# A fitted model's guesses for materials that may not exist (not first-principles results)

According to ML-r2SCAN+rVV10, ordered K₃Sb₀.₅P₀.₅ in P-6m2 has a mean electron effective mass of 0.174 electron masses.
At the ML-r2SCAN+U level, Mg₂Zn₂NiO₅ in R-3m shows a mean electron effective mass of 0.34 electron masses.
According to ML-r2SCAN+U, Ca₆YMn(BO₃)₆ in P-1 has a mean electron effective mass of 18.0 electron masses.
According to ML-r2SCAN+rVV10, C₁₂H₁₂Br₂N₈ in C2/c has a mean electron effective mass of 5.2 electron masses.
According to ML-r2SCAN+rVV10, RbGaCl₄ in P3 has a mean electron effective mass of 0.60 electron masses.
According to ML-r2SCAN+rVV10, Be2Al2S5 in P-3m1 has a mean electron effective mass of 0.55 electron masses.
At the ML-r2SCAN+U level, NbWO₄ in Cmmm shows a mean electron effective mass of 0.77 electron masses.
At the ML-r2SCAN+rVV10 level, C₁₂H₁₆CaAs₂O₁₀ in P-1 shows a mean electron effective mass of 4.7 electron masses.
At the ML-r2SCAN+rVV10 level, Cs₂PdI₆ in I4/mmm shows a mean electron effective mass of 0.263 electron masses.
At the ML-r2SCAN meta-GGA level, Cs3Sr4Zn16As6P9 in P4/mmm shows a mean electron effective mass of 0.28 electron masses.
According to ML-r2SCAN meta-GGA, Ba₂₂Nb₁₀O₄₇ in P1 has a mean electron effective mass of 3.2 electron masses.
According to ML-r2SCAN meta-GGA, LiFeAlH₆ in P312 has a mean electron effective mass of 1.01 electron masses.
According to ML-r2SCAN+rVV10, Cs₃RbCu₈SeS₃F₈ in C2/c has a mean electron effective mass of 1.37 electron masses.
At the ML-r2SCAN+rVV10 level, TbHo4BiTe9 in P2221 shows a mean electron effective mass of 0.54 electron masses.
According to ML-r2SCAN meta-GGA, La4N2Te3 in C2/c has a mean electron effective mass of 0.99 electron masses.
According to ML-r2SCAN meta-GGA, LiBLa₂O₄F₂ in Cmcm has a mean electron effective mass of 2.8 electron masses.